Nd<sub>3</sub>BeO (space group Pm-3m, #221) was studied in ML-r²SCAN+rVV10, where its energy of formation equals -1.16 eV per atom.
tetragonal TiAl<sub>3</sub>(112) on cubic Si(100) was studied in ML-r²SCAN+rVV10 (remark: this method failed a lab check), where its work of separation equals 2.36 J/m².
non-crystalline Te<sub>0.66</sub>Ge<sub>0.21</sub>In<sub>0.11</sub>Ag<sub>0.02</sub> was studied in ML-r²SCAN+rVV10 (remark: a learned potential made the glass), where its Young's modulus equals 24.4 GPa.
TaNi<sub>2</sub>Te<sub>2</sub> (2L) was studied in ML-r²SCAN+rVV10 (remark: this method failed a lab check), where its work of separation equals 0.371 J/m².